Estimates, from a fitted model

# ML-estimated zero-frequency dielectric constant; ML-estimated energy gap [eV]; ML-estimated Debye temperature [K]
BaP2Se11Ta2 | 17, 1.4, 170
Zn0.4Cd2.6O4 | 12, 2.2, 321
CsHO9P2W (No. 14) | 9, 3.7, 286
LiO12Sb3Zr2 | 18, 4.2, 528
GdHoO3 | 22, 5.8, 399
NaNbAs2O8 | 13, 3.6, 362
GdNbO6Sr2 | 32, 4.0, 427
ordered LaBr0.25Cl0.75O | 14, 5.5, 301
Bi2O9Ti3 | 90, 3.0, 420
KO4VZn | 7.7, 3.4, 312
K0.9Rb0.1I | 5.0, 5.8, 126
Al2LiNa2O6Pr (No. 57) | 12, 5.7, 514
Li5NbNi3P4O18 | 7.8, 3.7, 580
ZnW0.9Mo0.1O4 | 16, 3.5, 367
Ba2Mg0.97Zn0.03WS6 | 16, 1.6, 266
MnTe0.99Se0.01 | 20, 1.6, 187
CuGe2O7Sr2 | 9, 3.0, 382
SiZn2 | 20, 0.9, 413
CdH2 | 13, 3.4, 243
Mn4O15Si5Sr | 9, 5.0, 544
O4PdZr | 17, 1.9, 520
BrHg3I3K | 13, 2.4, 95.9
NdTiSbO6 | 21, 3.4, 455
DyNbO6Ti (No. 62) | 30, 3.5, 490